Estimates, from a fitted model

# ML-estimated melting point [K]; ML-estimated bulk modulus [GPa]; ML-estimated enthalpy of formation [eV atom⁻¹]
Ba₂GeTe₂S₂ (space group P2₁/m, #11) = 1400, 30, -1.47
Sm₂Si₃O₉ = 1700, 100, -3.48
Ag5Pd2Pb2 = 930, 90, -0.13
Mg₂Bi₂O₅ = 1400, 78, -2.00
K₃LaCl₆ = 940, 17, -2.43
LiNi₂PbF₇ = 1200, 74, -2.43
BeAg₃Br₂Cl₃ = 610, 23, -0.88
Tl6TeBr4O4 = 680, 22, -0.88
Ni7B3 = 1400, 240, -0.26
RuO = 1700, 250, -0.73
LiBa4(GaSb2)3 = 1200, 36, -0.82
InCu2AgTe2Se2 = 950, 52, -0.28
Eu₂Bi = 1600, 31, -0.98
Cs₂Si(AsS₃)₂ = 780, 14, -0.82
La₃Yb₂ScS₉ = 1900, 77, -2.35
VSiSe₄Cl₉ = 390, 11, -0.92